{"compound": "cadmium strontium niobium oxide (CdSr2Nb2O8)", "space_group": "No. 166", "method": "an ML model of a calculation of effective masses (r2SCAN on HSE06's structure, without spin-orbit coupling)", "average effective mass of holes [m_e]": 2.76}
{"compound": "amorphous Ta66Hf34 oxide", "method": "ML-r2SCAN+rVV10", "remark": "a learned potential made the glass", "dens. [g/cc]": 8.16}